Machine-learning estimates, not calculations

A Ce–As defect pair (Ce_i–As_Ce) in ceria (cerium(IV) oxide) (Fm-3m) was studied in surrogate HSE06 (remark: shallow levels aren't counted), where its (-/2-) CTL above the VBM equals 3.26 eV.
A Se–Ba defect pair (Se_S–Ba_Zn) in zinc blende ZnS (F-43m) was studied in estimated HSE06 (remark: shallow levels aren't counted), where its (+/0) CTL above the VBM equals 0.41 eV.
Mg on Ge's site next to interstitial N in α-quartz GeO2 (P3121) was studied in ML-predicted HSE06 (remark: shallow levels aren't counted), where its (+/0) CTL above the VBM equals 2.09 eV.
A Se–Ge defect pair (Se_O–Ge_Si) in alpha-quartz silicon dioxide was studied in ML-predicted HSE06 (remark: shallow levels aren't counted), where its (+/0) CTL above the VBM equals 1.54 eV.
Within ML-predicted HSE06, a Sc–Mg defect pair (Sc_Ti–Mg_Ti) in rutile (titania) (remark: shallow levels aren't counted) is found to have a (-/3-) CTL above the VBM of 0.63 eV.
Within ML-estimated HSE06, As on O's site next to F on O's site in HfO2 (Pca21) (remark: shallow levels aren't counted) is found to have a (6+/4+) CTL above the VBM of 1.49 eV.
Interstitial Cr next to interstitial H in 4H-SiC (P63mc) was studied in ML-predicted HSE06 (remark: shallow levels aren't counted), where its (3+/2+) CTL above the VBM equals 0.3 eV.
Within ML-HSE06, O on Sb's site next to Si on Ga's site in zinc-blende GaSb (F-43m) (remark: shallow levels aren't counted) is found to have a (2+/0) CTL above the VBM of 0.12 eV.